formula & symmetry & functional & result \\
\hline
Li2Gd3YCl8 & P-1 & ML-r²SCAN & saturation magnetisation μ_0M_s 0.003 T \\
monoclinic Ba2Ir2In & No. 15 & ML-r²SCAN & plasma frequency along the direction where it is lowest 1.89 eV \\